Estimates, from a fitted model

Columns: ML-estimated volume per atom V₀ [Å³]; ML-estimated formation energy [eV/atom]; ML-estimated compression modulus [GPa]; ML-estimated thermal conductivity [W m⁻¹ K⁻¹]
CeCdAg4 is 20 -0.20 79 19
Al2P3Br12N3O12 [No. 15] is 23 -1.04 11.0 1.4
Li2O4GeSr [No. 152] is 12.0 -2.54 83 2.9
Zr3H2O7 is 10.5 -3.11 154 3.8
GdGaAsCu is 18.8 -0.76 87 12
YP3 is 19.4 -0.89 76 3.8
Ba2Mg4Ti6MoO21 is 11.8 -3.17 126 2.0
BaNiCO3F2 is 12.1 -2.45 70 2.8
InCu3H6C2NO4 is 10.9 -0.67 35.4 1.6
BaAl2B2Se7 is 24 -0.96 30.7 0.9
Mn2O8Tc3 is 11.3 -1.80 155 4.9
CsLuTe3Hg is 36 -1.07 20.8 0.50
Sm2SnPd2 is 22 -0.96 84 14
In0.85Ga0.15P is 25 -0.37 71 14
HoNi3B2 is 11.3 -0.52 186 31